Properties predicted by machine learning for known or invented materials:

We ran ML-r2SCAN on orthorhombic Au3CoIr5Sr2W2 [Amm2, no. 38] and found that its predicted Eg is 0.0 eV. When trigonal copper antimony disulfide(01-13) [P-3m1, no. 164] is calculated with ML-r2SCAN, the surface energy σ is 0.2 J/m2. We ran ML-r2SCAN+rVV10 on CoGa(110) deposited on TlF3(101) (remark: this method failed a lab check) and found that its work of separation is 1.8 J/m2. We ran ML-r2SCANh on CaCN2 [R-3m] (remark: without LO-TO splitting) and found that its highest Γ-point phonon frequency is 2115 cm-1. We ran ML-r2SCAN with hybrid band edges on the a-Al2O3/Si3Ge heterojunction (remark: a learned potential made the glass; this method failed a lab check) and found that its conduction band offset (Al2O3 minus Si3Ge) is 1.9 eV. We ran ML-r2SCAN on orthorhombic gallium ferrite [Pnma, no. 62] (evaluated at temperature T = 300 K) and found that its κ_lat without phonon-isotope scattering is 6 W m-1 K-1. We ran ML-r2SCAN+U on AlCo2O4 [C2/c] and found that its elastic shear modulus is 100 GPa. When a Co3Ag/a-HfSiO4 gate stack is calculated with ML-r2SCAN (remark: a learned potential made the glass), the ideal work of separation with unrelaxed surfaces is 0.5 J/m2. When amorphous SiO2/HfO2 with a mixed-oxide dipole layer (75% Nb, 25% B) is calculated with ML-r2SCAN (remark: a learned potential made the glass; this method failed a lab check; the HfO2 is largely crystalline), the Vt shift is -0.22 V. We ran ML-r2SCAN on tetragonal AgCaF6Tl(1 0 0) [P42nm, no. 102] (from the bulk band edges) and found that its ionization energy is 7.1 eV. We ran ML-r2SCAN on W2B on Ga2AsSb(110) and found that its interfacial energy per unit area (γ_int) is 1.9 J/m2. When rhombohedral GeIn7Mg21Sn3 [R-3, no. 148] is calculated with ML-r2SCAN, the elastic shear modulus is 23 GPa.